Surrogate-model predictions

ThTe(111) (Pm$\bar{3}$m) covered by Pt$_2$B(0001) (P6$_3$/mmc)
functional: surrogate r2SCAN+rVV10
work of separation: 3.92 J/m^2

SrGa$_2$Te$_4$(110) (Cccm) covered by PtSi(011) (Pnma)
functional: surrogate r2SCAN+rVV10
remark: this method failed a lab check: work of separation
work of separation: 1.24 J/m^2

Pd(100) (Fm$\bar{3}$m) covered by YAg(111) (Pm$\bar{3}$m)
functional: surrogate r2SCAN+rVV10
work of separation: 3.88 J/m^2

Pm-3m ThRh3(100) on P4/nmm PbClF(001)
functional: surrogate r2SCAN+rVV10
remark: this method failed a lab check: work of separation
work of separation: 1.16 J/m^2

LiPd(10$\bar{1}$0) (P$\bar{6}$m2) covered by ScNi$_2$(110) (Fd$\bar{3}$m)
functional: surrogate r2SCAN+rVV10
work of separation: 3.73 J/m^2

Nb(111) (Im$\bar{3}$m) covered by SrMg(110) (Pm$\bar{3}$m)
functional: surrogate r2SCAN+rVV10
work of separation: 2.06 J/m^2

R-3 MgPdF6(0001) on P63/mmc BN(0001)
functional: surrogate r2SCAN+rVV10
work of separation: 0.61 J/m^2

Fm-3m ScS(100) on R-3 SbI3(10-11)
functional: surrogate r2SCAN+rVV10
remark: this method failed a lab check: work of separation
work of separation: 0.76 J/m^2

V$_3$Sb(100) (Pm$\bar{3}$n) covered by Pt$_2$Si(101) (I4/mmm)
functional: surrogate r2SCAN+rVV10
work of separation: 3.4 J/m^2

YGe(010) (Cmcm) covered by LaCd(110) (Pm$\bar{3}$m)
functional: surrogate r2SCAN+rVV10
work of separation: 1.83 J/m^2

PbS(100) (Fm$\bar{3}$m) covered by NbGa$_3$(001) (I4/mmm)
functional: surrogate r2SCAN+rVV10
remark: this method failed a lab check: work of separation
work of separation: 1.17 J/m^2

Mo$_2$N(100)–Na(110) interface
functional: surrogate r2SCAN+rVV10
remark: this method has passed no lab check, and failed one on pairs that react
work of separation: 1.15 J/m^2

Ta-terminated tungsten carbide-type TaN(10$\bar{1}$2)–K(110) interface
functional: surrogate r2SCAN+rVV10
remark: this method has passed no lab check, and failed one on pairs that react
work of separation: 1.16 J/m^2

AgLaOS(001) (P4/nmm) covered by RuS$_2$(100) (Pa$\bar{3}$)
functional: surrogate r2SCAN+rVV10
work of separation: 1.11 J/m^2

Pnma IrGe(101) on Pnma ThS2(001)
functional: surrogate r2SCAN+rVV10
remark: this method failed a lab check: work of separation
work of separation: 1.52 J/m^2

Cu$_2$CdSiSe$_4$(010) (Pmn2$_1$) covered by Na$_2$O(111) (Fm$\bar{3}$m)
functional: surrogate r2SCAN+rVV10
work of separation: 0.38 J/m^2

YPt$_2$(110) (Fd$\bar{3}$m) covered by Ti$_2$GaC(0001) (P6$_3$/mmc)
functional: surrogate r2SCAN+rVV10
work of separation: 4.38 J/m^2

I4/mcm W2B(101) on C2/m CoGe(001)
functional: surrogate r2SCAN+rVV10
work of separation: 4.59 J/m^2

CaWO$_4$(001) (I4$_1$/a) covered by NiSb$_2$(010) (Pnnm)
functional: surrogate r2SCAN+rVV10
remark: this method failed a lab check: work of separation
work of separation: 0.32 J/m^2

NaBr(110) (Fm$\bar{3}$m) covered by Cs$_2$PtC$_2$(10$\bar{1}$0) (P$\bar{3}$m1)
functional: surrogate r2SCAN+rVV10
work of separation: 0.26 J/m^2

BiInO$_3$(010) (Pna2$_1$) covered by CaHI(001) (P4/nmm)
functional: surrogate r2SCAN+rVV10
work of separation: 0.3 J/m^2

NbIr(110) (P4/mmm) covered by AuSn(10$\bar{1}$0) (P6$_3$/mmc)
functional: surrogate r2SCAN+rVV10
work of separation: 3.05 J/m^2

SrRuO$_3$(010) (Pnma) covered by Fe(100) (Im$\bar{3}$m)
functional: surrogate r2SCAN+rVV10
work of separation: 4.37 J/m^2

BaZnF$_4$(010) (Cmc2$_1$) covered by PrPt$_2$(100) (Fd$\bar{3}$m)
functional: surrogate r2SCAN+rVV10
remark: this method failed a lab check: work of separation
work of separation: 0.88 J/m^2

Cmcm ScGe(001) on C2/c Ta6S(10-1)
functional: surrogate r2SCAN+rVV10
work of separation: 2.71 J/m^2

VB(010) (Cmcm) covered by Ir$_3$Si$_4$(100) (Pnma)
functional: surrogate r2SCAN+rVV10
work of separation: 4.78 J/m^2

F-43m ZnSe(110) on P21/m HfSe3(101)
functional: surrogate r2SCAN+rVV10
work of separation: 0.27 J/m^2

Ni$_3$P(110) (I$\bar{4}$) covered by TbTe(100) (Fm$\bar{3}$m)
functional: surrogate r2SCAN+rVV10
work of separation: 1.8 J/m^2

CoSn$_2$(110) (I4/mcm) covered by YbIn(111) (Pm$\bar{3}$m)
functional: surrogate r2SCAN+rVV10
work of separation: 2.57 J/m^2

Pm-3m TbZn(111) on P-3m1 MgI2(0001)
functional: surrogate r2SCAN+rVV10
remark: this method failed a lab check: work of separation
work of separation: 0.7 J/m^2

ZnSb(100) (Pbca) covered by LiOH(001) (P4/nmm)
functional: surrogate r2SCAN+rVV10
work of separation: 0.14 J/m^2

Rb$_2$S$_3$(100) (Cmc2$_1$) covered by BaF$_2$(110) (Fm$\bar{3}$m)
functional: surrogate r2SCAN+rVV10
work of separation: 0.28 J/m^2